## Os(0001) on V-ended V3Si(001) (A15 structure)
ML-r2SCAN+rVV10 results
remark: this method failed a lab check
ideal work of separation: 5.20 J/m^2

## TiAl (101) on HfN (110) (rock salt structure)
ML-r2SCAN+rVV10 results
remark: this method failed a lab check
ideal work of separation: 3.53 J/m^2

## Pt3Sn(111) on Y2SiO5(001) (X2 oxyorthosilicate structure)
ML-r2SCAN+rVV10 results
remark: this method failed a lab check
ideal work of separation: 1.10 J/m^2

## TiN (001) on B-terminated ScB2 (11−21) (aluminium diboride structure)
ML-r2SCAN+rVV10 results
remark: this method failed a lab check
ideal work of separation: 2.36 J/m^2

## Be (0001) on MgTiO3 (10−14) (ilmenite structure)
ML-r2SCAN+rVV10 results
remark: this method failed a lab check
ideal work of separation: 0.97 J/m^2

## Ga (010) on InTaO4 (−111) (wolframite structure)
ML-r2SCAN+rVV10 results
remark: this method failed a lab check
ideal work of separation: 1.06 J/m^2

## CuZn (110) on YB6 (111) (calcium hexaboride structure)
ML-r2SCAN+rVV10 results
remark: this method failed a lab check
ideal work of separation: 1.73 J/m^2

## Zr (0001) on TiC (110) (rock salt structure)
ML-r2SCAN+rVV10 results
remark: this method failed a lab check
ideal work of separation: 5.24 J/m^2

## Zn(0001) on TaC(001) (rock salt structure)
ML-r2SCAN+rVV10 results
remark: this method failed a lab check
ideal work of separation: 1.32 J/m^2

## Ni (001) on HfGeO4 (112) (scheelite structure)
ML-r2SCAN+rVV10 results
remark: this method failed a lab check
ideal work of separation: 2.12 J/m^2

## K(110) on TiO2(110) (brookite structure)
ML-r2SCAN+rVV10 results
remark: this method failed a lab check
ideal work of separation: 1.18 J/m^2

## Ni (001) on TiSi2 (001) (C54 structure)
ML-r2SCAN+rVV10 results
remark: this method failed a lab check
ideal work of separation: 4.73 J/m^2